{"formula": "amorphous Sm0.8Al0.2O1.5 on monolayer MoS2", "xc": "ML-r2SCAN with hybrid band edges", "remark": "a learned potential made the glass; this method failed a lab check; 4f levels left out", "conduction band offset (Sm₀.₈Al₀.₂O₁.₅ relative to MoS₂) [eV]": 3.36}
{"formula": "amorphous La0.7Nd0.3O1.5 on 4H-SiC", "xc": "ML-r2SCAN with hybrid band edges", "remark": "a learned potential made the glass; this method failed a lab check; 4f levels left out", "conduction band offset (La₀.₇Nd₀.₃O₁.₅ relative to 4H-SiC) [eV]": -0.04}
{"formula": "amorphous Hf₀.₇Nd₀.₃O₁.₈₅–1L WSe₂ interface", "xc": "ML-r2SCAN with hybrid band edges", "remark": "a learned potential made the glass; this method failed a lab check; 4f levels left out", "conduction band offset (Hf₀.₇Nd₀.₃O₁.₈₅ relative to WSe₂) [eV]": 2.18}
{"formula": "amorphous Si₀.₈P₀.₂O₂.₁–1L WS₂ interface", "xc": "ML-r2SCAN with hybrid band edges", "remark": "a learned potential made the glass; this method failed a lab check", "conduction band offset (Si₀.₈P₀.₂O₂.₁ relative to WS₂) [eV]": 2.71}
{"formula": "amorphous BaO–InGaAs₂ interface", "xc": "ML-r2SCAN with hybrid band edges", "remark": "a learned potential made the glass; this method failed a lab check", "conduction band offset (BaO relative to InGaAs₂) [eV]": 1.76}
{"formula": "amorphous Ca₀.₈Ga₀.₂S₁.₉–Ge interface", "xc": "ML-r2SCAN with hybrid band edges", "remark": "a learned potential made the glass; this method failed a lab check", "conduction band offset (Ca₀.₈Ga₀.₂S₁.₉ relative to Ge) [eV]": 2.02}
{"formula": "amorphous ScN on 4H-SiC", "xc": "ML-r2SCAN with hybrid band edges", "remark": "a learned potential made the glass; this method failed a lab check", "conduction band offset (ScN relative to 4H-SiC) [eV]": -0.66}
{"formula": "amorphous Zn₂Y₂O₅–InGaAs₂ interface", "xc": "ML-r2SCAN with hybrid band edges", "remark": "a learned potential made the glass; this method failed a lab check", "conduction band offset (Zn₂Y₂O₅ relative to InGaAs₂) [eV]": 1.56}
{"formula": "amorphous La₂O₃–In₂AsP interface", "xc": "ML-r2SCAN with hybrid band edges", "remark": "a learned potential made the glass; this method failed a lab check", "conduction band offset (La₂O₃ relative to In₂AsP) [eV]": 2.87}
{"formula": "amorphous Si0.7La0.3O1.35N0.34 on GaN", "xc": "ML-r2SCAN with hybrid band edges", "remark": "a learned potential made the glass; this method failed a lab check", "conduction band offset (Si₀.₇La₀.₃O₁.₃₅N₀.₃₄ relative to GaN) [eV]": 2.79}
{"formula": "amorphous HfTiO4 on Si", "xc": "ML-r2SCAN with hybrid band edges", "remark": "a learned potential made the glass; this method failed a lab check", "conduction band offset (HfTiO₄ relative to Si) [eV]": 0.50}
{"formula": "amorphous Zr₀.₉Mg₀.₁O₁.₉–InAs interface", "xc": "ML-r2SCAN with hybrid band edges", "remark": "a learned potential made the glass; this method failed a lab check", "conduction band offset (Zr₀.₉Mg₀.₁O₁.₉ relative to InAs) [eV]": 2.95}
{"formula": "amorphous Hf₀.₆Si₀.₄O₁.₂₂N₀.₅₂–GaN interface", "xc": "ML-r2SCAN with hybrid band edges", "remark": "a learned potential made the glass; this method failed a lab check", "conduction band offset (Hf₀.₆Si₀.₄O₁.₂₂N₀.₅₂ relative to GaN) [eV]": 1.91}
{"formula": "amorphous Lu₀.₈Y₀.₂O₁.₅–Ge interface", "xc": "ML-r2SCAN with hybrid band edges", "remark": "a learned potential made the glass; this method failed a lab check", "conduction band offset (Lu₀.₈Y₀.₂O₁.₅ relative to Ge) [eV]": 2.63}
{"formula": "amorphous In₂O₃–InSb interface", "xc": "ML-r2SCAN with hybrid band edges", "remark": "a learned potential made the glass; this method failed a lab check", "conduction band offset (In₂O₃ relative to InSb) [eV]": -0.05}
{"formula": "amorphous Hf₀.₉Al₀.₁O₁.₁₉N₀.₅₁–GaN interface", "xc": "ML-r2SCAN with hybrid band edges", "remark": "a learned potential made the glass; this method failed a lab check", "conduction band offset (Hf₀.₉Al₀.₁O₁.₁₉N₀.₅₁ relative to GaN) [eV]": 1.17}
{"formula": "amorphous Hf₀.₉Zn₀.₁Se₁.₆₃N₀.₁₈–GaN interface", "xc": "ML-r2SCAN with hybrid band edges", "remark": "a learned potential made the glass; this method failed a lab check", "conduction band offset (Hf₀.₉Zn₀.₁Se₁.₆₃N₀.₁₈ relative to GaN) [eV]": 0.94}
{"formula": "amorphous Zr0.7Al0.3O1.13N0.48 on Si", "xc": "ML-r2SCAN with hybrid band edges", "remark": "a learned potential made the glass; this method failed a lab check", "conduction band offset (Zr₀.₇Al₀.₃O₁.₁₃N₀.₄₈ relative to Si) [eV]": 0.77}
{"formula": "amorphous CaₓMg₁₋ₓO (x = 0.9)–GaN interface", "xc": "ML-r2SCAN with hybrid band edges", "remark": "a learned potential made the glass; this method failed a lab check", "conduction band offset (Ca₀.₉Mg₀.₁O₁ relative to GaN) [eV]": 1.04}
{"formula": "amorphous Hf₂Y₂O₇–1L WS₂ interface", "xc": "ML-r2SCAN with hybrid band edges", "remark": "a learned potential made the glass; this method failed a lab check", "conduction band offset (Hf₂Y₂O₇ relative to WS₂) [eV]": 2.72}
{"formula": "amorphous Zr0.7Hf0.3O2 on 4H-SiC", "xc": "ML-r2SCAN with hybrid band edges", "remark": "a learned potential made the glass; this method failed a lab check", "conduction band offset (Zr₀.₇Hf₀.₃O₂ relative to 4H-SiC) [eV]": 0.45}
{"formula": "amorphous Zr0.9B0.1O1.95 on monolayer WSe2", "xc": "ML-r2SCAN with hybrid band edges", "remark": "a learned potential made the glass; this method failed a lab check", "conduction band offset (Zr₀.₉B₀.₁O₁.₉₅ relative to WSe₂) [eV]": 1.04}
{"formula": "amorphous P2Hf2O9 on 4H-SiC", "xc": "ML-r2SCAN with hybrid band edges", "remark": "a learned potential made the glass; this method failed a lab check", "conduction band offset (P₂Hf₂O₉ relative to 4H-SiC) [eV]": 2.56}
{"formula": "amorphous Hf0.7Ba0.3O1.7 on 4H-SiC", "xc": "ML-r2SCAN with hybrid band edges", "remark": "a learned potential made the glass; this method failed a lab check", "conduction band offset (Hf₀.₇Ba₀.₃O₁.₇ relative to 4H-SiC) [eV]": 0.62}